Machine-learning estimates, not calculations

Compound, Case, Theory, "Binding energy, neutral complex from neutral partners [eV]"
2H-MoS2, complex of a Re atom occupying a Mo site and Ti on the Mo site, estimated HSE06, 1.28